| crystal | symmetry | case | theory | remark | result |
|---|---|---|---|---|---|
| Ca3Al2P4 | C2/c | Ti on Al's site | ML-HSE06 hybrid DFT | further charges may be stable | E(0/1-) - E_VBM 1.6 eV |
| amorphous SiO2/HfO2 with an oxide layer of 50% Sc and 50% Ca | - | - | ML-r2SCAN meta-GGA | a learned potential made the glass; this method failed a lab check; the HfO2 is largely crystalline | change in threshold voltage -0.52 V |
| cadmium dibromide (CdBr₂) | R3̄m, No. 166 | calculated at 300 K | ML-r²SCAN+U+rVV10 | - | phonon thermal conductivity of the isotopically pure crystal 1.9 W/(m·K) |
| SrZrO₃/KTaₓNb₁₋ₓO₃ (x = 0.75) interface grown on KTa₀.₅Sb₀.₅O₃(001) | - | - | an ML model of a dielectric-dependent hybrid with spin–orbit coupling | this method failed a lab check | CBM of the second layer relative to the first layer -2.1 eV |
| zirconium (Zr) | P6/mmm, No. 191 | Ru in dilute solid solution | ML-r2SCAN meta-GGA | - | enthalpy of solution from the pure element 0.3 eV |
| Ac1 As1 Na4 O10 V2 | P42₁2, No. 90 | - | ML-HSE06 with spin-orbit coupling where it matters, over all directions | - | average electron effective mass 8 m0 |
| NaCuSb | P4/nmm | - | ML-HSE06+D3 | - | estimated bandgap energy 0.0 eV |
| Cu1 Ga1 | P6₃/mmc, No. 194 | (112̄2)-oriented surface | ML-r2SCAN meta-GGA | - | work function Φ 4.4 eV |